To the reader: each result here is what a machine-learned model estimates the named functional would give, not a calculation or measurement. Some random noise has been added.

Next is interstitial Ru adjacent to interstitial Cl in diamond cubic Si (Fd-3m), where ML-predicted HSE06 puts the binding energy (neutral pair from neutral constituents, energy released on pairing) at about 0.4 eV.
According to ML-predicted HSE06, the association energy (neutral pair from neutral constituents, positive means attraction) for the Mg_Si–Be_Ge complex in zinc-blende SiGe (No. 216, long-range-ordered alloy) equals 1.02 eV.
[ML-predicted HSE06] The total binding energy (neutral cluster relative to all its separate neutral parts, positive if bound) for a vacancy decorated with two Zn and one Sn on adjacent substitutional sites in germanium is 2.81 eV.
The table lists the ML-predicted HSE06 overall binding energy for the vacancy-centred Se2V cluster in Si (remark: all defects neutral) as 5.8 eV.
We consider a single As3SeV defect in Ge, for which the ML-predicted HSE06 total association energy (energy released when the vacancy and all dopants come together, all species neutral) is 7.3 eV.
Applied to Cl on Si's site next to interstitial Cu in diamond cubic Si (Fd-3m), ML-predicted HSE06 gives the association energy (neutral defects, positive means attraction) as 1.7 eV.
The ML-predicted HSE06 prediction for the total neutral-cluster binding energy of a vacancy whose nearest neighbours include three P in α-germanium is about 4.4 eV.
The ML-predicted HSE06 interstitial trapping energy for the molybdenum interstitial held at the vacancy-centred Ge3V cluster in diamond cubic Si (Fd-3m) (remark: all defects neutral) is about 2.74 eV.
With ML-predicted HSE06, the pair binding energy for neutral defects (> 0 is attractive) for the zirconium–tantalum complex (Zr_i–Ta_i) in Si-I is 1.3 eV.
According to ML-predicted HSE06, the complex binding energy (neutral defects, energy cost of separating the pair) for a Ni–Cl defect pair (Ni_Ge–Cl_i) in diamond-cubic Ge equals 0.6 eV.
